At the ML-r²SCAN+rVV10 level, monoclinic AgCu5P3 (Pm, no. 6) shows an E_coh per atom of 3.88 eV/atom. At the ML-r²SCAN level, Th2Si (P63/mmc) shows a calculated density of 9.8 g cm⁻³. According to ML-r²SCAN+U, monoclinic Ba7Fe8CrAs16O44 (Pm, no. 6) has a CB1–CB2 separation within the CBM spin channel of 0.04 eV. At the ML-r²SCAN level, monoclinic Sc5GeSe5 (C2/m, no. 12) shows a hyperbolic spectral bandwidth Δ(ħω) of 0.000 eV. According to ML-r²SCAN+D4, triclinic CuAsH5C3N2F3 (P-1, no. 2) has a Young's modulus of 20.1 GPa. At the ML-r²SCAN+rVV10 shifted to the HSE06 gap level, tetragonal Tl4Ru2OCl10 (I4/mmm, no. 139) shows a long-wavelength index of refraction of 2.40. At the ML-r²SCAN+rVV10 and r²SCAN level, orthorhombic ScO(NO3) (Pcca, no. 54) shows a mean longitudinal optical phonon energy of 66.4 meV. At the ML-r²SCAN+rVV10 level, a Cr(110) coating on YAlO3(010) (remark: this method failed a lab check) shows a work of adhesion W_ad (at most 2γ_metal) of 2.71 J m⁻².